Neural-network predictions for materials that may not exist (not first-principles results):

LaMg4Pt (Pmma) was studied in ML-r2SCAN, where its Drude plasma frequency equals 3.37 eV. Within ML-r2SCAN, SrMg3Ag (P21/m) is found to have a Drude plasma frequency of 4.40 eV. LaYCo4C4 (P4/mmm) was studied in ML-r2SCAN, where its Drude plasma frequency equals 3.35 eV. Sr2MgIr4Bi3 (P-4m2) was studied in ML-r2SCAN, where its Drude plasma frequency equals 3.02 eV. Fe2Pd4Pt (Immm) was studied in ML-r²SCAN, from the Fermi surface, where its mean free-carrier plasma frequency ωpl equals 5.09 eV. La21YHf2In7N8 (Pm) was studied in ML-r2SCAN, where its Drude plasma frequency equals 1.59 eV. CrFe2Pt8 (C2/m) was studied in ML-r2SCAN, where its Drude plasma frequency equals 3.05 eV. CaAg6La2 (P42/mnm) was studied in ML-r2SCAN, where its Drude plasma frequency equals 3.28 eV. Sr3Zn8AsIr3Pt (P-42m) was studied in ML-r2SCAN, where its Drude plasma frequency equals 3.52 eV. Within ML-r2SCAN, Sr2CuB10 (Pbam) is found to have a Drude plasma frequency of 2.41 eV. Within ML-r2SCAN, Y27ZnB53 (P-6m2) is found to have a Drude plasma frequency of 2.70 eV. Within ML-r2SCAN, Ti3CuZn12 (P4/mmm) is found to have a Drude plasma frequency of 4.08 eV. Within ML-r2SCAN, Zn2CrCoPb3 (Cmce) is found to have a Drude plasma frequency calculated with r2SCAN of 2.93 eV. Mg2Zr2Ga18Ag (R-3) was studied in ML-r2SCAN, where its Drude plasma frequency equals 4.66 eV. La4RhPt (P4/mcc) was studied in ML-r2SCAN, where its Drude plasma frequency equals 2.57 eV. Within ML-r2SCAN, Sr2PdGa3Al4 (P-4m2) is found to have a Drude plasma frequency of 4.33 eV. Within ML-r2SCAN, Nb2ReIr (P4/mmm) is found to have a Drude plasma frequency of 6.00 eV. Within ML-r2SCAN, Zr3N (R-3c) is found to have a Drude plasma frequency of 2.76 eV. Within ML-r2SCAN, Sr4Cu (I4/mmm) is found to have a Drude plasma frequency of 2.97 eV. MoCrB2 (I-4m2) was studied in ML-r2SCAN, where its Drude plasma frequency equals 2.56 eV. MgPdRh6 (P4/mmm) was studied in ML-r2SCAN, where its Drude plasma frequency equals 5.35 eV. La3Sc3Co10B14 (R-3m) was studied in ML-r2SCAN, where its Drude plasma frequency equals 1.84 eV. Within ML-r2SCAN, Mn2RhPt (P4/mmm) is found to have a Drude plasma frequency of 4.11 eV. Within ML-r2SCAN, In6Ga2Ag3Sb3 (P-1) is found to have a Drude plasma frequency of 4.52 eV. InAg2 (C2/m) was studied in ML-r2SCAN, where its Drude plasma frequency equals 7.68 eV. Ca12MgAg7Au4 (P3121) was studied in ML-r2SCAN, where its Drude plasma frequency equals 3.19 eV. Pd4In3Ga (R3) was studied in ML-r2SCAN, where its Drude plasma frequency equals 5.00 eV. Y4Ir2CuAl (R-3m) was studied in ML-r2SCAN, where its Drude plasma frequency equals 4.13 eV. Within ML-r2SCAN, Zr5Mn (Cm) is found to have a Drude plasma frequency of 2.45 eV. SrCa10YAu12 (I4mm) was studied in ML-r2SCAN, where its Drude plasma frequency equals 5.26 eV. Within ML-r2SCAN, Ca3Ru2IrO9 (R-3m) is found to have a Drude plasma frequency of 1.61 eV. Within ML-r2SCAN, Ca3YIn2 (Pmc21) is found to have a Drude plasma frequency of 1.82 eV.